Estimated by a model fitted to DFT

According to ML-estimated r2SCAN+rVV10, hexagonal NdGa$_2$(10$\bar{1}$2)/cubic YAg(110) has a separation work of 2.1 J m-2.
According to ML-estimated r2SCAN+rVV10, cubic MgCu$_2$(100)/cubic Rh(111) has a separation work of 3.6 J m-2.
At the ML-estimated r2SCAN+rVV10 level, trigonal PtTe$_2$(0001)/orthorhombic Cu$_3$Sn(100) shows a separation work of 0.9 J m-2.
At the ML-estimated r2SCAN+rVV10 level, Pm-3m Pd3Sn(110) on Pa-3 SrN2O6(110) (remark: this method failed a lab check: work of separation) shows a separation work of 0.6 J m-2.
According to ML-estimated r2SCAN+rVV10, trigonal Ti$_3$O(10$\bar{1}$0)/SiO$_2$(001) (P4$_1$2$_1$2) (remark: this method failed a lab check: work of separation) has a separation work of 3.4 J m-2.
According to ML-estimated r2SCAN+rVV10, rhombohedral NaErS$_2$(0001)/trigonal MgBr$_2$(0001) has a separation work of 0.2 J m-2.
At the ML-estimated r2SCAN+rVV10 level, Fd-3m PrPt2(100) on Fm-3m ThN(100) shows a separation work of 2.3 J m-2.
At the ML-estimated r2SCAN+rVV10 level, TiSi$_2$(010) (C49 type) covered by Sr(111) (remark: this method has passed no lab check, and failed one on pairs that react) shows an ideal work of separation (W$_{sep}$) of 1.8 J m-2.
According to ML-estimated r2SCAN+rVV10, cubic FeNi$_3$(100)/rhombohedral Mo$_3$Te$_4$(10$\bar{1}$1) has a separation work of 2.1 J m-2.
According to ML-estimated r2SCAN+rVV10, orthorhombic Ni$_3$B(001)/cubic Ar(100) (remark: this method failed a lab check: work of separation) has a separation work of 0.2 J m-2.
At the ML-estimated r2SCAN+rVV10 level, cubic Co$_2$FeAl(110)/hexagonal YSi$_2$(10$\bar{1}$1) shows a separation work of 2.9 J m-2.
At the ML-estimated r2SCAN+rVV10 level, hexagonal TaB$_2$(0001)/hexagonal Hf$_5$Al$_3$N(10$\bar{1}$1) shows a separation work of 4 J m-2.